The (02-21) surface of Be3Zr4N7 [R3m] was studied in ML-DFT (r2SCAN), where its adsorption energy of H by r2SCAN equals -0.90 eV.
Within ML-DFT (r2SCAN), the (001) surface of orthorhombic IrTiZr [Pnma] is found to have an adsorption energy of F by r2SCAN of -2.96 eV.
Within ML-DFT (r2SCAN), the (001) surface of tetragonal Ir2La5Te12 [P-4] is found to have an adsorption energy of H by r2SCAN of -0.01 eV.
The (11-1) surface of monoclinic MoO5V2 [C2/c] was studied in an ML model of the study of adsorption in HSE06 (starting from r2SCAN's structures), where its adsorption energy of OH by HSE06 equals -1.05 eV.
The (20-1) surface of monoclinic Pt2Te [C2/m] was studied in ML-RPBE, where its adsorption energy of Cl by RPBE equals -0.02 eV.
The (11-22) surface of hexagonal Au2CoTe5 [P-6m2] was studied in ML-BEEF-vdW, on RPBE's structures, where its adsorption energy of O by BEEF-vdW equals 1.42 eV.
Within ML-RPBE, the (110) surface of MgMnVS4 [Imm2] is found to have an adsorption energy of CH3 by RPBE of 0.85 eV.
Within ML-RPBE, the (211) surface of cubic AlCd2Cu3 [P4_132] is found to have an adsorption energy of S by RPBE of -1.42 eV.
Within ML-RPBE, the (10-1) surface of monoclinic O9P2Si2 [C2/m] is found to have an adsorption energy of COOH by RPBE of 0.55 eV.
The (201) surface of tetragonal Co2La2Sn [P4/mbm] was studied in ML-RPBE, where its adsorption energy of N by RPBE equals -0.89 eV.
The (101) surface of monoclinic Bi8Cu7S15 [Pm] was studied in ML-RPBE, where its adsorption energy of N by RPBE equals 1.54 eV.
Within an ML model of the study of adsorption in HSE06+D4 (starting from r2SCAN's structures), the (112) surface of tetragonal Pt6ThZr [P4/mmm] is found to have an adsorption energy of S by HSE06+D4 of -2.06 eV.